crystal & space group & case & method & remark & result \\
\hline
rhombohedral UHfV2C4 & R3m & (01-18) slab & ML-r2SCAN meta-GGA & - & surface energy 1.55 J/m2 \\
triclinic Sc7V2WO18 & P-1 & - & ML-r²SCAN, quasi-harmonic to first order & - & mean linear thermal expansion at 300 K by r2SCAN 7.7 10⁻⁶/K \\
monolayer antimonene/TaN(100) interface & - & - & ML-r²SCAN+rVV10 & - & unrelaxed work of separation 2.28 J/m² \\
78.8SiO2·10.9Y2O3·10.3P2O5 glass & - & - & ML-r²SCAN+rVV10 & a learned potential made the glass & formation energy -3.01 eV/atom \\
hexagonal cupric oxide (CuO) & P63mc & (21-30) slab & ML-r²SCAN+rVV10 & - & surface energy 1.17 J/m2 \\
monoclinic Hf3ZrScRu & P2 & - & ML-r2SCAN meta-GGA & - & bulk modulus 111 GPa \\
trigonal Zr3Nb8C7 & P-3m1 & - & ML-r2SCAN meta-GGA & - & shear modulus 135 GPa \\
Pt(001) deposited on SrF2(111) & - & - & ML-r²SCAN+rVV10 with HSE06 band edges & - & electron barrier 4.63 eV \\